# Values estimated by a neural network for known or invented materials (not calculations)

We ran ML-r2SCAN+rVV10 on Pd(001) on SnO2(100) (rutile structure) (remark: this method failed a lab check) and found that its work of separation is 1.45 J/m2.

When NiAl(110) on B-ended HfB2(0001) (aluminium diboride structure) is calculated with ML-r2SCAN+rVV10 (remark: this method failed a lab check), the work of separation is 4.06 J/m2.

We ran ML-r2SCAN+rVV10 on the Na (110)/Sn-terminated orthorhombic perovskite-structured SrSnO3 (010) interface (remark: this method failed a lab check) and found that its work of separation is 1.76 J/m2.

When Co(0001) on MoN(10−10) (δ-MoN structure) is calculated with ML-r2SCAN+rVV10 (remark: this method failed a lab check), the work of separation is 3.02 J/m2.

We ran ML-r2SCAN+rVV10 on the NiAl (110)/wurtzite-structured AlN (11−20) interface (remark: this method failed a lab check) and found that its work of separation is 1.92 J/m2.

When CoAl(110) on Ni2B(112) (CuAl2 structure) is calculated with ML-r2SCAN+rVV10 (remark: this method failed a lab check), the work of separation is 4.04 J/m2.

We ran ML-r2SCAN+rVV10 on the NiAl (110)/Ti-terminated aluminium diboride-structured TiB2 (0001) interface (remark: this method failed a lab check) and found that its work of separation is 4.39 J/m2.

When the AgMg (110)/rock salt-structured CaO (001) interface is calculated with ML-r2SCAN+rVV10 (remark: this method failed a lab check), the work of separation is 0.71 J/m2.

When CuZn(110) on LaOBr(001) (matlockite structure) is calculated with ML-r2SCAN+rVV10 (remark: this method failed a lab check), the work of separation is 0.27 J/m2.

When the Au (111)/B-terminated aluminium diboride-structured NbB2 (0001) interface is calculated with ML-r2SCAN+rVV10 (remark: this method failed a lab check), the work of separation is 2.32 J/m2.

When Pt3Sn(111) on W-ended WC(0001) (tungsten carbide structure) is calculated with ML-r2SCAN+rVV10 (remark: this method failed a lab check), the work of separation is 4.68 J/m2.

When the Pb (001)/N-terminated ε-Fe2N-structured Ta2N (11−21) interface is calculated with ML-r2SCAN+rVV10 (remark: this method failed a lab check), the work of separation is 0.94 J/m2.